Na in Pd at 700 K was studied in ML-r2SCAN meta-GGA, where its intergranular segregation free energy equals -0.2 eV.

Within ML-r2SCAN meta-GGA, a solid solution of barium in molybdenum at a temperature of 400 K is found to have an intergranular segregation free energy of -2.5 eV.

Hf in Ag at 650 K was studied in ML-r2SCAN meta-GGA, where its intergranular segregation free energy equals -0.1 eV.

a solid solution of selenium in aluminum at a temperature of 700 K was studied in ML-r2SCAN meta-GGA, where its intergranular segregation free energy equals -0.9 eV.

Within ML-r2SCAN meta-GGA, a solid solution of hydrogen in tantalum at a temperature of 550 K is found to have an intergranular segregation free energy of -0.6 eV.

Within ML-r2SCAN meta-GGA, Ca in Pt at 550 K is found to have an intergranular segregation free energy of -0.8 eV.

Within ML-r2SCAN meta-GGA, a solid solution of thallium in nickel at a temperature of 650 K is found to have an intergranular segregation free energy of -1.0 eV.

Within ML-r2SCAN meta-GGA, a solid solution of carbon in nickel at a temperature of 600 K is found to have an intergranular segregation free energy of -0.8 eV.

Br in an hcp Co matrix (T = 600 K) was studied in ML-r2SCAN meta-GGA, where its intergranular segregation free energy equals -1.1 eV.

a solid solution of yttrium in silver at a temperature of 600 K was studied in ML-r2SCAN meta-GGA, where its intergranular segregation free energy equals -0.4 eV.

Within ML-r2SCAN meta-GGA, a solid solution of niobium in iridium at a temperature of 700 K is found to have an intergranular segregation free energy of -0.3 eV.

Within ML-r2SCAN meta-GGA, a solid solution of zirconium in aluminum at a temperature of 400 K is found to have an intergranular segregation free energy of -0.5 eV.